Machine-learning estimates, not calculations

Formula	Symmetry	System	Theory	Remark	Result
low quartz (SiO₂)	-	Fe–Li complex (Feᵢ–Liᵢ)	ML-estimated HSE06	-	pairing energy for Feᵢ⁰ + Liᵢ¹⁺ -> (Feᵢ-Liᵢ)¹⁺ (positive if bound) 0.2 eV
cuprite (Cu₂O)	-	Al–N complex (Al_{Cu}–Nᵢ)	estimated HSE06	shallow levels aren't counted	(0/1+) CTL above the VBM 1.43 eV
polar orthorhombic HfO₂	Pca2₁	Sc–Na complex (Sc_{Hf}–Naᵢ)	ML-estimated HSE06	shallow levels aren't counted	(0/1+) CTL above the VBM 0.5 eV
4H-SiC	-	As–F complex (As_{C}–Fᵢ)	surrogate HSE06	-	pairing energy for Fermi energy at the conduction band edge (positive if bound) 0.64 eV
α-Al₂O₃	-	S–Ti complex (S_{O}–Ti_{Al})	ML-predicted HSE06	shallow levels aren't counted	(0/1+) CTL above the VBM 4.16 eV
cubic BAs	F-43m	Ba on B's site next to a vacancy of B	ML-predicted HSE06	shallow levels aren't counted	(1−/0) CTL above the VBM 0.88 eV
zinc-blende GaAs	F-43m	vacancy of As next to interstitial Fe	ML-predicted HSE06	shallow levels aren't counted	(1−/0) CTL above the VBM 0.99 eV
monoclinic ZrO₂	-	In–Ti complex (In_{Zr}–Ti_{Zr})	ML-predicted HSE06	shallow levels aren't counted	(1−/0) CTL above the VBM 0.67 eV
tetragonal SrTiO₃	I4/mcm	diffusion of interstitial P, charge state -1	surrogate r2SCAN	-	migration barrier 1.23 eV
HfZrO₄	Pc	Sr–vacancy complex (Sr_{Hf}–V_{Zr}), an ordered alloy	ML-HSE06	-	pairing energy for neutral pair from neutral constituents (positive if bound) 1.81 eV
bixbyite Sc₂O₃	-	Al–Cl complex (Al_{Sc}–Clᵢ)	ML-HSE06	shallow levels aren't counted	(1−/0) CTL above the VBM 3.99 eV
diamond cubic Si	Fd-3m	Ga on Si's site next to Mn on Si's site	ML-predicted HSE06	-	pairing energy for Fermi energy at the conduction band edge (positive if bound) 0.17 eV
fluorite-type CaF₂	Fm-3m	diffusion of interstitial N, charge state +3	ML-predicted HSE06	-	migration barrier 0.96 eV
beta-Ga₂O₃	-	Se–Cu complex (Se_{O}–Cuᵢ)	estimated HSE06	shallow levels aren't counted	(1+/2+) CTL above the VBM 1.9 eV
c-BN	-	Si–W complex (Si_{N}–W_{B})	ML-estimated HSE06	-	pairing energy for Fermi energy at the conduction band edge (positive if bound) 0.7 eV
2H-WS₂	-	Ge–Sr complex (Ge_{W}–Sr_{W})	surrogate HSE06	-	pairing energy for Ge_{W}¹⁻ + Sr_{W}¹⁻ -> (Ge_{W}-Sr_{W})²⁻ (positive if bound) 0.53 eV